According to ML-DFT (r2SCAN), Al6K3O13TiZn (R-3m) has a hole effective mass along the c axis of 20.6 m0. At the ML-DFT (r2SCAN) level, Ge4La2PdPt3 (P-42m) shows an interband contribution to ε2 at 1 eV of 30.2. At the ML-DFT (r2SCAN) level, Pd5AlSb (P4/mmm) shows a bandwidth of hyperbolic dispersion of 0.000 eV. At the ML-DFT (r2SCAN) level, Al2CrFe2Ti2U (P-4m2) shows an E-modulus of 176 GPa. According to ML-DFT (r2SCAN), O6Pb3Y (Cmmm) has an interband contribution to ε2 at 0.75 eV of 1.06. At the ML-r2SCAN+U level, BaF4OV (Fdd2) (for T = 300 K) shows a lattice thermal conductivity κL for 100 nm grains of 0.89 W/m·K. According to ML-DFT (r2SCAN), La2Ti3Al2Cr9 (P4/mbm) has a bulk modulus of 74 GPa. According to ML-DFT (r2SCAN), Ag2Al3 (P-3m1) has a vibrational contribution to the free energy at 100 K of 28.6 meV/atom. According to ML-DFT (r2SCAN), Be2Ga3KO7 (Pmn2_1) has an estimated V(dE_g/dV) of -2.84 eV. According to ML-r2SCAN+rVV10, Na3Se4Ta (P-43m) has an energy separation ΔE to the next valence band of 0.000 eV. According to ML-DFT (r2SCAN), BiSeU (P2/m) has an electron spin polarisation at εF of 63 %. According to ML-DFT (r2SCAN), Ga2Zn2Zr (Cmmm) has an interband contribution to ε2 at 1.25 eV of 26.4. At the ML-r2SCAN+rVV10 level, AgCaSb (P6_3/mmc) (for T = 300 K) shows a thermal diffusivity due to phonons of 0.79 mm²/s. At the ML-r2SCAN shifted to the HSE06 gap level, KMo2O8Sb (P2/m) shows a long-wavelength birefringence of 0.117. According to ML-hybrid DFT (HSE06), Ca5ZnTe6 (C2/m) has an optical anisotropy Δn of 0.002. At the ML-hybrid DFT (HSE06) level, Cl4OW (I4) shows an estimated direct gap Eg^dir of 2.85 eV. According to ML-DFT (r2SCAN), Co6NiPt2Se12 (C2/m) has a T_vis of a 10 nm film of 27.3 %. According to ML-DFT (r2SCAN), As10Na2P2Rb2Si11Sn (P1) has an E-modulus of 42.6 GPa. According to ML-r2SCAN+rVV10 shifted to the HSE06 gap, C7H5CaNO5 (P21/c) has an energy at which direct absorption first reaches 1 per micrometre of 4.69 eV. According to ML-DFT (r2SCAN), Sn5VZn4 (P4/mmm) has a stiffness coefficient c66 of 31.0 GPa. At the ML-r2SCAN shifted to the HSE06 gap level, Ba4N4Ti (P-1) shows an estimated absorption edge offset above Eg of 0.300 eV. At the ML-r2SCAN+rVV10 level, Br6CaKSb (P312) shows an electron DOS mass mde of 2.41 m0. At the ML-r2SCAN+rVV10 level, AsBa (Immm) shows a maximum phonon frequency of 214 cm⁻¹. According to ML-r2SCAN+U, the Mg8O12PbZr2 (10-1) surface (P2/c) has an estimated energy gap at the surface of 0.69 eV. According to ML-DFT (r2SCAN), CuFeZr6 (I4/mmm) has a ρλ product along the best axis of 13.7 ×10⁻¹⁶ Ω m². At the ML-DFT (r2SCAN) level, CaO8Si3Zn (P-1) shows a Pugh's ratio B/G of 2.09. At the ML-DFT (r2SCAN) level, YAu4Sn (F-43m) shows an estimated band gap in the presence of spin-orbit coupling of 0.00 eV. At the ML-r2SCAN+rVV10 level, As5In7S9Te2 (P1) shows an estimated direct gap Eg^dir of 1.24 eV. At the ML-r2SCAN+rVV10 level, Ag2NpS6Sc2 (C2/m) (for T = 300 K) shows a median mean free path Λ of thermal energy carriers of 5.2 nm. According to ML-DFT (r2SCAN), CaPd2F6 (C2/c) has an energy separation to the next conduction band of 0.12 eV. According to ML-DFT (r2SCAN), AgKIn4Se8 (F-43m) has a vibrational contribution to the free energy at 298 K of -52 meV/atom. At the ML-DFT (r2SCAN) level, TaTc3V4 (Pmmm) shows an unscreened Drude plasma energy of 5.81 eV.